# ML estimates for possibly hypothetical materials (not simulated directly)

When the Pb0.5Ba0.5TiO3/SrSn0.75Hf0.25O3 interface on a (001) NdScO3 substrate is calculated with an ML model of a dielectric-dependent hybrid+SOC (remark: this method failed a lab check), the electron barrier from the first layer into the second is 1.4 eV.